Every entry in this file is a machine-learned estimate of what the listed functional would return, not a calculated or measured result. Some random noise has been added.

System: an overlayer of Pt₃Sn (111) on MgF₂ (101) with H at a dose of 1.4e15 cm^-2 at the buried interface (remark: not checked against measurements); functional: surrogate r2SCAN; work of separation (relaxed, with the impurity staying on whichever surface gives the lower energy): 0.1 J m⁻².
The impurity-modified work of separation that surrogate r2SCAN assigns to MoC (101̄0) covered first with Ti at 2/3 monolayer coverage and then with RuAl (110) (remark: not checked against measurements) is 4.34 J m⁻².
System: N-terminated ε-TaN-type TaN (112̄1) coated with W (110), with Si at a coverage of 1/3 ML at the boundary (remark: this method has passed no lab check, and failed one on pairs that react); functional: surrogate r2SCAN+rVV10; relaxed adhesion energy (work per area to split the interface, minimized over which surface keeps the impurity): 3.4 J m⁻².
The value we adopt for the surrogate r2SCAN work of separation (relaxed separated slabs minus the joined interface, per unit area, with the impurity on its preferred side) of the interface between Sc (0001) and MgAl₂O₄ (001) containing 6.1 atoms/nm² of F (remark: not checked against measurements) is about 0.0 J m⁻².
Question: For Co (0001) on α-cristobalite-type SiO₂ (101) with 4.9e14 Al atoms per square centimetre where the two meet (remark: not checked against measurements), what is the work of adhesion (energy per area to part the interface into relaxed surfaces, leaving the impurity where the energy is lower) in surrogate r2SCAN? Answer: 0.4 J m⁻².
In surrogate r2SCAN+rVV10, the film-substrate work of separation (including relaxation, with the impurity remaining on the surface where it is more stable) associated with the Cu (111)/TaSi₂ (0001) junction incorporating a sheet density of 3.8e14 C atoms per cm² (remark: this method has passed no lab check, and failed one on pairs that react) is 2.9 J m⁻².
Applied to the interface between K (110) and YB₆ (111) containing a sheet density of 4.2e14 O atoms per cm² (remark: this method has passed no lab check, and failed one on pairs that react), surrogate r2SCAN+rVV10 gives the interfacial work of separation (both surfaces relaxed, impurity retained by the one that binds it more strongly) as about 1.5 J m⁻².
Method: surrogate r2SCAN+rVV10; property: work of separation; structure: YF₃ (001) coated with Os (0001), with 9.2e14 atoms/cm² of O at the boundary (remark: this method failed a lab check: a work of adhesion's change between two substrates); value: 0.5 J m⁻².
Method: surrogate r2SCAN+rVV10; property: relaxed work of adhesion; structure: the Ag (111)/Si-terminated V₃Si (111) interface after the addition of 1.3e15 atoms/cm² of S (remark: this method has passed no lab check, and failed one on pairs that react); value: 0.6 J m⁻².
The table lists the surrogate r2SCAN+rVV10 interfacial work of separation for a film of Pd (001) on RuO₂ (100) with an amount of O equivalent to 0.82 ML at the interface (remark: this method has passed no lab check, and failed one on pairs that react) as about 1.6 J m⁻².
The surrogate r2SCAN+rVV10 functional places the relaxed film-substrate work of separation for the Cu (111)/LaGaO₃ (100) stack with 0.36 ML of F between the layers (remark: this method failed a lab check: a work of adhesion's change between two substrates) at 1.69 J m⁻².
For Pd (111) on ZnWO₄ (010) with Cl at a dose of 4.4e14 cm^-2 where the two meet (remark: not checked against measurements), surrogate r2SCAN gives the interfacial work of separation as 0.11 J m⁻².
